Surrogate-model predictions

estimated r2SCAN+rVV10 gives R$\bar{3}$m Cs$_2$O(0001) with a F$\bar{4}$3m AlSb(111)A overlayer a work of separation (WoS) of 0.35 J/m^2.
estimated r2SCAN+rVV10 gives K(110) deposited on Ta$_2$Si(112) (remark: this method has passed no lab check, and failed one on pairs that react) an interfacial cleavage energy of 1.1 J/m^2.
estimated r2SCAN+rVV10 gives Pm-3m TbZn(111) on P4/mbm Nb3B2(110) a work of separation (WoS) of 3.73 J/m^2.
estimated r2SCAN+rVV10 gives Pnma TiB(001) on P63/mmc Mo2GaC(0001) a work of separation (WoS) of 5.27 J/m^2.
estimated r2SCAN+rVV10 gives Cmcm CsCuO(100) with a P6$_3$/mmc Os(0001) overlayer (remark: this method failed a lab check: work of separation) a work of separation (WoS) of 1.31 J/m^2.
estimated r2SCAN+rVV10 predicts that Cmcm NiB(010) on P6/mmm ZrB2(10-11) has a work of separation (WoS) of 3.27 J/m^2.
estimated r2SCAN+rVV10 gives P4/nmm ZrSiS(001) with a Fm$\bar{3}$m HoS(100) overlayer a work of separation (WoS) of 1.02 J/m^2.
estimated r2SCAN+rVV10 predicts that R$\bar{3}$c Cr$_2$O$_3$(0001) with a P6$_3$/mmc Ti$_2$AlN(0001) overlayer (remark: this method failed a lab check: work of separation) has a work of separation (WoS) of 3.98 J/m^2.
estimated r2SCAN+rVV10 gives P6$_3$/mmc Ta$_2$AlC(0001) with a Pm$\bar{3}$n Mo$_3$Si(100) overlayer a work of separation (WoS) of 4.96 J/m^2.
estimated r2SCAN+rVV10 predicts that I$\bar{4}$2d CuBS$_2$(110) with a P6$_3$/mmc Ti(10$\bar{1}$1) overlayer (remark: this method failed a lab check: work of separation) has a work of separation (WoS) of 3.2 J/m^2.
estimated r2SCAN+rVV10 predicts that R$\bar{3}$m KLaO$_2$(0001) with a R$\bar{3}$ MgPSe$_3$(0001) overlayer has a work of separation (WoS) of 0.25 J/m^2.
estimated r2SCAN+rVV10 gives I$\bar{4}$2d CuGaTe$_2$(110) with a Pm$\bar{3}$m SrZrO$_3$(110) overlayer a work of separation (WoS) of 1.15 J/m^2.